Machine-learning estimates, not calculations

Calculations on C on O's site next to interstitial C in α-quartz SiO2 (space group P3221) with surrogate HSE06 yield a binding energy E_b for neutral defects (energy released on pairing) of 4.28 eV.
Calculations on the H_{i}–Hf_{Ga} pair in GaN with estimated HSE06 yield a binding energy E_b for neutral defects (energy released on pairing) of 1.92 eV.
With ML-estimated HSE06, we obtain for the W_{Hf}–W_{Hf} pair in HfO2 (space group #29) a binding energy E_b for neutral defects (energy released on pairing) of 0.23 eV.